# Surrogate-model predictions (not first-principles results)

Q: What does ML-r2SCAN with HSE06's shift give for Ta$_{2}$O$_{5}$-K$_{2}$O-Bi$_{2}$O$_{3}$ glass (molar ratio 55:40:5) (remark: a learned potential made the glass; this method failed a lab check)?
A: The predicted Tauc gap is 4.7 eV.